Values estimated by a neural network for possibly hypothetical materials (not simulated directly):

[ML-HSE06 hybrid DFT] La2ScAlGe4O12 (R-3, rhombohedral): electronic contribution to the dielectric constant = 3.80
[ML-r2SCAN meta-GGA] LiGeTe2 (P-1): optical dielectric constant calculated with r2SCAN = 9.0
[ML-r2SCAN meta-GGA] MgSnN2 (P-4m2, tetragonal): optical dielectric constant calculated with r2SCAN = 5.81
[ML-r2SCAN+rVV10 and HSE06] Tl2HgTe2 (Ibam, orthorhombic): electronic contribution to the dielectric constant = 13.0
[ML-HSE06 hybrid DFT] LiMgAlP2 (P-4m2): electronic contribution to the dielectric constant = 6.81
[ML-HSE06 hybrid DFT] SrCrGe(AsO4)3 (R-3, rhombohedral): electronic contribution to the dielectric constant = 3.17
[ML-HSE06 hybrid DFT] CoIn3O6 (R3, rhombohedral): electronic contribution to the dielectric constant = 4.67
[ML-r2SCAN and r2SCAN+rVV10] FeSb2S4 (Pnma): electronic contribution to the dielectric constant = 10.9
[ML-HSE06 hybrid DFT] CsTmCdS3 (P-31m): electronic contribution to the dielectric constant = 4.47
[ML-HSE06, on the structure from r2SCAN+rVV10] BiTaO4 (C2/c): ε∞ (HSE06) = 5.43
[ML-HSE06 hybrid DFT] H32C8SeS3N16O16 (P-1, triclinic): electronic contribution to the dielectric constant = 2.54
[ML-HSE06 hybrid DFT] Sr2MgTeO6 (Fm-3m): electronic contribution to the dielectric constant = 3.37
[ML-HSE06 hybrid DFT] Ti7GeNb8Sb8O48 (P1, triclinic): electronic contribution to the dielectric constant = 5.13
[ML-HSE06 hybrid DFT] RbZr2(PO4)3 (C2, monoclinic): electronic contribution to the dielectric constant = 2.77
[ML-HSE06 hybrid DFT] Cu2Bi2WSe12F8 (P-1, triclinic): electronic contribution to the dielectric constant = 6.22
[ML-r2SCAN+U and HSE06] HoVO3 (Pnma): electronic contribution to the dielectric constant = 4.68
[ML-HSE06 hybrid DFT] BaAl2Br8 (P2/c, monoclinic): electronic contribution to the dielectric constant = 2.95
[ML-r2SCAN and r2SCAN+rVV10] ordered PbI0.75Br1.25 (P3m1, trigonal): electronic contribution to the dielectric constant = 5.05
[ML-r2SCAN meta-GGA] Ag2InBTe4 (I-4, tetragonal): optical dielectric constant calculated with r2SCAN = 10.1
[ML-PBE0] SmGaO3 (Pnma, orthorhombic): electronic contribution to the dielectric constant = 4.12
[ML-HSE06 hybrid DFT] Na2WO4 (Pnma, orthorhombic): electronic contribution to the dielectric constant = 2.52
[ML-HSE06 hybrid DFT] Ga3Cu6SbAs2O18 (Pmn21): electronic contribution to the dielectric constant = 4.08
[ML-r2SCAN meta-GGA] Tl3Ag3B2Se6 (C2): electronic contribution to the dielectric constant = 8.5
[ML-r2SCAN meta-GGA] La2SeS2 (Pnma, orthorhombic): optical dielectric constant calculated with r2SCAN = 6.98
[ML-r2SCAN meta-GGA] SrGa2Si3SnN2O9 (P-4, tetragonal): electronic contribution to the dielectric constant = 3.07
[ML-HSE06 hybrid DFT] RbAg3SeS (C2/m): electronic contribution to the dielectric constant = 6.12
[ML-r2SCAN meta-GGA] BaGa2O4 (Cmc21): optical dielectric constant calculated with r2SCAN = 3.27
[ML-HSE06 hybrid DFT] Ba3Sr3Sn2Ge2O14 (P42/mnm, tetragonal): electronic contribution to the dielectric constant = 3.80
[ML-r2SCAN meta-GGA] CaSi7P10 (P1, triclinic): electronic contribution to the dielectric constant = 10.3
[ML-HSE06, on the structure from r2SCAN+U] TiV2O6 (Pnnm): electronic contribution to the dielectric constant = 6.56
[ML-r2SCAN meta-GGA] Ca3NdTaMn3Se7O3 (P1, triclinic): optical dielectric constant calculated with r2SCAN = 6.56
[ML-r2SCAN meta-GGA] CsInSb3As (Pnma, orthorhombic): optical dielectric constant calculated with r2SCAN = 10.8